Approximate values: calculated results with some random noise added.

This section concerns Cu₂ZnGeS₄ (110) deposited on InGaSb₂ (100) [zincblende (110)], whose work of separation W$_{sep}$ in approximate r2SCAN+rVV10 is 1.1 J/m^2.
Property: work of separation W$_{sep}$; system: Pmc21 AlGaN2(010) [wurtzite (10-10)] on P-421m BaS3(001); approximate r2SCAN+rVV10 value: about 0.61 J/m^2.
For two-layer Mo$_6$AgTe$_6$ (remark: this method failed a lab check: work of separation), we find the approximate r2SCAN+rVV10 ideal work of separation to be 0.6 J/m^2.
Based on approximate r2SCAN+rVV10, the work of separation W$_{sep}$ for P-4m2 InGaSb2(100) [zincblende (110)] on Fm-3m K2S(111) is estimated at about 0.07 J/m^2.
The approximate r2SCAN+rVV10 number for the work of separation W$_{sep}$ of TiN(001) on Sn-ended Zr2SnC(0001) (211 MAX structure) is about 2.0 J/m^2.
